Output of a DFT surrogate for materials that may not exist (not simulated directly):

amorphous Zr-doped HfO2 (1 cation % Zr); ML-r2SCAN+rVV10 (remark: a learned potential made the glass); formation energy E_f -3.73 eV/atom
Sr2Cu(SbO4)2 (C2/m); ML-DFT-HSE06; ε∞ 3.39
Na2PS2Se (C2/m); ML-DFT-r2SCAN (remark: without LO-TO splitting); highest optical phonon frequency at Γ 578 cm⁻¹
CaZnNiF6 (calcium zinc nickel fluoride) (P42nm); ML-r2SCAN+U and HSE06; static relative permittivity 6.46
C8SSc12Zn3 (P-1); ML-DFT-r2SCAN; ωp 1.94 eV
Al3Sc (111) in contact with Sc2O3 (110); ML-r2SCAN+rVV10 with HSE06 band edges; electron injection barrier 1.62 eV
BaZr0.75Ti0.25O3/LaScO3 on KNbO3(001); an ML model of a dielectric-dependent hybrid with spin–orbit coupling (remark: this method failed a lab check); ΔEv (BaZr0.75Ti0.25O3 relative to LaScO3) -0.23 eV
La2SiO5 (010) grown on LaSF (001); ML-r2SCAN+rVV10 (remark: this method failed a lab check); ideal work of separation (W_sep) 0.86 J m-2